Learned estimates of DFT results (not first-principles results):

NbV4Re11 (Pm-3m)
functional: ML-DFT (r2SCAN)
bulk modulus: 331 GPa

intermetallic LaYAu₄ (Cmcm)
functional: ML-DFT (r2SCAN)
plasma frequency: 3.75 eV

I4/mmm Ca₂ZnN₂(001) covered by Cmcm CrB(010)
functional: ML-r2SCAN+rVV10 with HSE06 band edges
remark: this method failed a lab check
electron barrier: 0.58 eV

ytterbium chromium hydride Yb₂CrH₆ (Fm3̄m), temperature: 300
functional: ML-DFT (r2SCAN)
mean lattice thermal conductivity with one isotope of each element at 300 K by the Boltzmann equation in r2SCAN: 13.2 W/(m K)

amorphous SiO₂/HfO₂ interface modified by an oxide layer of 75 at.% Ta and 25 at.% Yb on a cation basis
functional: ML-DFT (r2SCAN)
remark: a learned potential made the glass; this method failed a lab check; the HfO2 is largely crystalline
threshold shift: -0.117 V

β-In0.5Ga1.5O3/β-AlIn0.25Ga0.75O3 on β-Al0.5Ga1.5O3(001)
functional: an ML model of a dielectric-dependent hybrid+SOC
remark: this method failed a lab check
electron barrier from the first layer into the second: 0.92 eV

YFeSiNiF₁₂ (R3̄)
functional: ML-r2SCAN+U and HSE06
static dielectric constant: 6.08

scandium arsenide Sc₃As₄ (C2/m)
functional: ML-r2SCAN+rVV10
estimated band gap: 0.00 eV

a-(Si₀.₅₃Zr₀.₄₇)O₂
functional: ML-r2SCAN+rVV10
remark: a learned potential made the glass
density: 3.65 g/cm³

lithium rhodium silicide Li₂RhSi₃ (P6₃/mmc), (101̄1) facet
functional: ML-DFT (r2SCAN)
work function: 3.96 eV

La2SnN (Cccm)
functional: ML-r2SCAN+rVV10
shear modulus: 29.1 GPa

LiCaBi₂O₄F (P6̄c2), temperature: 300
functional: ML-DFT (r2SCAN)
mean lattice thermal conductivity with one isotope of each element at 300 K by the Boltzmann equation in r2SCAN: 2.27 W/(m K)

sodium platinum oxide Na₈PtO₆ (P4₂/mnm)
functional: ML-DFT (r2SCAN)
formation energy: -1.30 eV/atom

CsSb₂I₇ (Fmm2), strontium-for-cesium substitution
functional: ML-hybrid DFT (HSE06)
remark: further charges may be stable
transition level above valence band (0/-1): 1.50 eV

AuGeSb (C2), (001) surface
functional: an ML model of the study of adsorption in HSE06 (starting from r2SCAN+rVV10's structures)
adsorption energy of O by HSE06: 1.13 eV

a-Si₂₅.₇W₇.₂O₅₅N₁₂.₁
functional: an ML model of a learned potential
density: 3.25 g/cm³

yttrium (Y) (P6₃/mmc), dilute B dopant
functional: ML-DFT (r2SCAN)
heat of solution from its element: 0.41 eV

Cmcm LaRh(010) on P-3m1 BaMg2P2(0001)
functional: ML-r2SCAN+rVV10 with HSE06 band edges
remark: this method failed a lab check
electron barrier: 0.27 eV

Pbca HfO₂(010)/P4/nmm PbBrF(001), lattice match 2
functional: ML-r2SCAN+rVV10
remark: this method failed a lab check
work of separation: 0.64 J/m²

strontium rhodium palladium antimonide Sr₂RhPd₃Sb₄ (P4̄m2)
functional: ML-DFT (r2SCAN)
bulk modulus: 87 GPa

P2₁2₁2₁ Cs₂S₅(001) covered by P4₁32 Ta₃Al₂C(110)
functional: ML-r2SCAN+rVV10 with HSE06 band edges
remark: this method failed a lab check
electron barrier: 1.65 eV

intermetallic Pt₄In(311) surface (Pmma)
functional: ML-DFT (r2SCAN)
work function: 5.14 eV

a-(Ga₀.₅La₀.₅)₂O₃
functional: ML-r2SCAN+rVV10
remark: a learned potential made the glass
formation energy: -2.93 eV/atom

barium indium oxide Ba₃In₂O₆ (I4/mmm), lanthanum-for-barium substitution
functional: ML-hybrid DFT (HSE06)
remark: further charges may be stable
transition level above valence band (+1/0): 2.10 eV